crystal; symmetry; method; E_surf [J m⁻²]
Fe2AlCa(3 3 1); Fm-3m; ML-r2SCAN; 0.59
GaSnCuSe2S(0 3 1); C222; ML-r2SCAN; 0.32